Estimates for ideal, clean interfaces

Li(110) on Ti-ended PbTiO3(100) (tetragonal perovskite structure) | ML-r²SCAN+rVV10 (remark: this method failed a lab check: a work of adhesion's change between two substrates) | interfacial cleavage energy 2 J/m2
SrMoO<sub>4</sub> (001) (scheelite structure) with an Au (001) overlayer | ML-r²SCAN+rVV10 (remark: this method failed a lab check: a work of adhesion's change between two substrates) | interfacial cleavage energy 0.6 J/m2
Si<sub>3</sub>N<sub>4</sub> (10−10) (β-silicon nitride structure) with an In (101) overlayer | ML-r²SCAN+rVV10 (remark: this method failed its lab check) | interfacial cleavage energy 1 J/m2
Pd<sub>2</sub>Si (0001) grown on TiH<sub>2</sub> (101) | ML-r²SCAN+rVV10 | work of separation (WoS) 2.2 J/m2
I4/mcm Mo2B(211) on P4/mmm CoPt(101) | ML-r²SCAN+rVV10 | work of separation (WoS) 4.5 J/m2
Pt (100) grown on NbIr (100) | ML-r²SCAN+rVV10 | work of separation (WoS) 5.5 J/m2
Ba<sub>2</sub>PCl (10-14) grown on NiF<sub>2</sub> (100) | ML-r²SCAN+rVV10 | work of separation (WoS) 0.8 J/m2
TaTe<sub>2</sub> (20-1) grown on YCu<sub>5</sub> (10-10) | ML-r²SCAN+rVV10 | work of separation (WoS) 1.6 J/m2
Al (110) grown on Cu<sub>2</sub>ZnGeSe<sub>4</sub> (101) | ML-r²SCAN+rVV10 (remark: this method failed a lab check: work of separation) | work of separation (WoS) 1.3 J/m2
Si-terminated W<sub>5</sub>Si<sub>3</sub> (110) (W5Si3 structure) with a Ba (110) overlayer | ML-r²SCAN+rVV10 (remark: this method has passed no lab check, and failed one on pairs that react) | interfacial cleavage energy 1.9 J/m2
LuPd (110) grown on SiO<sub>2</sub> (001) [I-42d] | ML-r²SCAN+rVV10 (remark: this method failed a lab check: work of separation) | work of separation (WoS) 2.8 J/m2
Ir<sub>3</sub>Si (101) grown on CdBr<sub>2</sub> (0001) | ML-r²SCAN+rVV10 (remark: this method failed a lab check: work of separation) | work of separation (WoS) 0.4 J/m2
ZrB<sub>2</sub> (11-20) grown on B<sub>13</sub>C<sub>2</sub> (01-15) | ML-r²SCAN+rVV10 | work of separation (WoS) 3.7 J/m2
YB<sub>2</sub> (10-10) grown on SnSe (100) [Pnma] | ML-r²SCAN+rVV10 (remark: this method failed a lab check: work of separation) | work of separation (WoS) 1.9 J/m2
Pnma PtSi(101) on P63/mcm Zr5Si3(0001) | ML-r²SCAN+rVV10 | work of separation (WoS) 3.6 J/m2
Sr (10-10) grown on Ni<sub>3</sub>Ge (100) | ML-r²SCAN+rVV10 | work of separation (WoS) 2.6 J/m2
BaAg<sub>5</sub> (11-21) grown on Lu (10-10) | ML-r²SCAN+rVV10 | work of separation (WoS) 2.2 J/m2
Gd<sub>2</sub>BiO<sub>2</sub> (001) grown on NbC (100) | ML-r²SCAN+rVV10 | work of separation (WoS) 2.2 J/m2
Ir<sub>2</sub>Si (010) grown on Ag (111) | ML-r²SCAN+rVV10 | work of separation (WoS) 2.8 J/m2
Hf<sub>3</sub>Ge (100) grown on La<sub>2</sub>Sn<sub>2</sub>O<sub>7</sub> (100) | ML-r²SCAN+rVV10 (remark: this method failed a lab check: work of separation) | work of separation (WoS) 3.2 J/m2
BaTe<sub>2</sub> (112) grown on HgCdO<sub>2</sub> (11-1) | ML-r²SCAN+rVV10 | work of separation (WoS) 1 J/m2
SrNbO<sub>3</sub> (010) grown on Au (100) | ML-r²SCAN+rVV10 | work of separation (WoS) 1.9 J/m2
TaSe<sub>3</sub> (10-2) grown on Zr<sub>5</sub>Te<sub>6</sub> (11-20) | ML-r²SCAN+rVV10 | work of separation (WoS) 1.2 J/m2
MnPt (101) grown on Ca (100) | ML-r²SCAN+rVV10 | work of separation (WoS) 2.3 J/m2